Surrogate-model predictions

surrogate r2SCAN gives the interstitial Cr atom, q = +3 in SiC (F-43m) (3C) a migration barrier of 2.95 eV.